# Machine-learning estimates for possibly hypothetical materials

When In9Mg2Te [P4/mmm, tetragonal] is calculated with ML-r2SCAN, the stiffness matrix element C11 is 50 GPa. When RhGa2MgB [P4/mmm, tetragonal] is calculated with ML-r2SCAN, the stiffness matrix element C11 is 240 GPa. When InAlMoTi [F-43m, cubic] is calculated with ML-r2SCAN, the stiffness matrix element C11 is 168 GPa. We ran ML-r2SCAN on Sc3MgLa3S8 [Pmmn, orthorhombic] and found that its stiffness matrix element C11 is 152 GPa. When La3Cu2Zn [P4/mmm] is calculated with ML-r2SCAN, the stiffness matrix element C11 is 82 GPa. When CsO3 [P21, monoclinic] is calculated with ML-r2SCAN, the stiffness matrix element C11 is 28 GPa. We ran ML-r2SCAN on Au3GeP7 [P21/m, monoclinic] and found that its stiffness matrix element C11 is 167 GPa. We ran ML-r2SCAN on ZnIrCaSi2 [I4mm, tetragonal] and found that its stiffness matrix element C11 is 168 GPa. We ran ML-r2SCAN+U on LaScO3 [Imma] and found that its stiffness matrix element C11 is 278 GPa. We ran ML-r2SCAN on RuGaZn [P4/nmm] and found that its stiffness matrix element C11 is 243 GPa. We ran ML-r2SCAN on B32 GaLi and found that its stiffness matrix element C11 is 86 GPa. We ran ML-r2SCAN+U+rVV10 on GaKBr4 [Pnna, orthorhombic] and found that its stiffness matrix element C11 is 21 GPa. When Ba3Mg2Ta4Al9Pd8 [P4/nmm] is calculated with ML-r2SCAN, the stiffness matrix element C11 is 143 GPa. When Rb3P6N11 [P4bm] is calculated with ML-r2SCAN, the stiffness matrix element C11 is 212 GPa. We ran ML-r2SCAN on Zr2CuSe4 [Fd-3m, cubic] and found that its stiffness matrix element C11 is 111 GPa. We ran ML-r2SCAN on CaNb2O3(PO4)2 [C2/c] and found that its stiffness matrix element C11 is 174 GPa. We ran ML-r2SCAN on V20Si4Ge7S [P63/mmc, hexagonal] and found that its stiffness matrix element C11 is 329 GPa. We ran ML-r2SCAN on Ba3CaZn8 [R3m] and found that its stiffness matrix element C11 is 62 GPa. When Ru3Co3AlP4 [P-6m2, hexagonal] is calculated with ML-r2SCAN, the stiffness matrix element C11 is 364 GPa. When TaNbGeC [P63mc, hexagonal] is calculated with ML-r2SCAN, the stiffness matrix element C11 is 308 GPa. When Pd3Ca2O8 [R-3m, rhombohedral] is calculated with ML-r2SCAN, the stiffness matrix element C11 is 219 GPa. We ran ML-r2SCAN on RhCo3Ga16Sr4 [P-3, trigonal] and found that its stiffness matrix element C11 is 120 GPa. When Y2Cu4InGe3 [Pmmn] is calculated with ML-r2SCAN, the stiffness matrix element C11 is 172 GPa. We ran ML-r2SCAN+rVV10 on C6H12MgO14P2 [P-1, triclinic] and found that its stiffness matrix element C11 is 54 GPa.